Surrogate-model predictions:

Within ML-r2SCAN+rVV10, SrCaSe2 in P4/mmm is found to have an electron effective mass m* of 0.39 m_e.

Within ML-r2SCAN+U, MnAlB3O7 in Cmme is found to have an electron effective mass m* of 3.6 m_e.

Within ML-r2SCAN+rVV10, C9H9N3O4 in P-1 is found to have an electron effective mass m* of 6.9 m_e.

Within ML-DFT (r2SCAN), Ca7La3N9 in P2_1/m is found to have an electron effective mass m* of 1.59 m_e.

Within ML-DFT (r2SCAN), Na2GaAlO4 in I-4 is found to have an electron effective mass m* of 0.42 m_e.

Pb4CdF10 in R-3m was studied in ML-DFT (r2SCAN), where its electron effective mass m* equals 0.96 m_e.

Within ML-r2SCAN+rVV10, Rb3Mn7Tc7BiBr20 in P-1 is found to have an electron effective mass m* of 7.6 m_e.

Ge2FeF9 in P2_1 was studied in ML-r2SCAN+U, where its electron effective mass m* equals 11.7 m_e.

Within ML-r2SCAN+U, Ni5O4(SeO4)2 in C2 is found to have an electron effective mass m* of 5.8 m_e.

Within ML-DFT (r2SCAN), Cu2P2O7 in Fdd2 is found to have an electron effective mass m* of 14.2 m_e.

Li2AgBiBr6 in R3 was studied in ML-DFT (r2SCAN), where its electron effective mass m* equals 1.06 m_e.

Sr2AuO2I in R-3m was studied in ML-DFT (r2SCAN), where its electron effective mass m* equals 0.80 m_e.

Mg6MnVO8 in Fm-3m was studied in ML-r2SCAN+U, where its electron effective mass m* equals 0.38 m_e.

Within ML-r2SCAN+rVV10, SrMgGeS4 in P2_1/m is found to have an electron effective mass m* of 0.76 m_e.

Zr8SnSi7O32 in I-4 was studied in ML-DFT (r2SCAN), where its electron effective mass m* equals 5.9 m_e.

K3Lu(PO4)2 in P-3 was studied in ML-DFT (r2SCAN), where its electron effective mass m* equals 0.51 m_e.